To the reader: each result here is what a machine-learned model estimates the named functional would give, not a calculation or measurement. Some random noise has been added.

The ML-estimated r²SCAN+rVV10 impurity-modified work of separation for the Pd (111)/wolframite-structured ZnWO4 (010) boundary decorated with F at a dose of 1.4e15 cm^-2 (remark: this method failed a lab check: a work of adhesion's change between two substrates) is about 0.39 J/m2.
The ML-estimated r2SCAN work of separation (relaxed, with the impurity staying on whichever surface gives the lower energy) for Ti (0001) on fluorite-structured CaF2 (111) with an amount of Si equivalent to 0.83 ML between them (remark: not checked against measurements) is 0.2 J/m2.
Applied to the interface between Ga (010) and Al2O3 (01-12) (corundum type) containing 9.2 atoms/nm² of N (remark: this method failed a lab check: a work of adhesion's change between two substrates), ML-estimated r²SCAN+rVV10 gives the work of separation after relaxation as 2.0 J/m2.
The ML-estimated r²SCAN+rVV10 value of the interfacial work of separation (both surfaces relaxed, impurity retained by the one that binds it more strongly) for a layer of Sn (100) on a substrate of ruthenium diboride-structured RuB2 (210) with 12.8 atoms of F per square nanometre sandwiched between them (remark: this method has passed no lab check, and failed one on pairs that react) is 0.75 J/m2.
For a system consisting of the NiAl (110)/rhombohedral oxyfluoride-structured YOF (0001) interface with 9.1 atoms/nm² of O (remark: this method failed a lab check: a work of adhesion's change between two substrates), the ML-estimated r²SCAN+rVV10 relaxed separation work is 0.9 J/m2.
The ML-estimated r2SCAN result for the relaxed separation work of In (101) on rock salt-structured VN (001) with 6.7e14 atoms/cm² of B where the two meet (remark: not checked against measurements) is 1.1 J/m2.
At the ML-estimated r²SCAN+rVV10 level, the relaxed work of separation for V-terminated A15-structured V3Si (111) covered first with 1.1e15 P atoms per square centimetre and then with Zn (0001) (remark: this method has passed no lab check, and failed one on pairs that react) is about 1.0 J/m2.
The work of adhesion (energy per area to part the interface into relaxed surfaces, leaving the impurity where the energy is lower) that ML-estimated r²SCAN+rVV10 assigns to an interface holding O at an areal density of 6.4 nm^-2 between In (101) and Mo-terminated cubic perovskite-structured SrMoO3 (001) (remark: this method has passed no lab check, and failed one on pairs that react) is 1.0 J/m2.
The value we adopt for the ML-estimated r²SCAN+rVV10 relaxed adhesion energy (work per area to split the interface, minimized over which surface keeps the impurity) of Re (0001) on Pb-terminated tetragonal perovskite-structured PbTiO3 (100) with 10.7 atoms/nm² of Cr trapped beneath the film (remark: this method failed a lab check: a work of adhesion's change between two substrates) is 2.6 J/m2.
The table lists the ML-estimated r2SCAN relaxed work of separation for the Nb (110)/rock salt-structured NaCl (110) interface with O at 3.8 atoms per nm² (remark: not checked against measurements) as 0.4 J/m2.
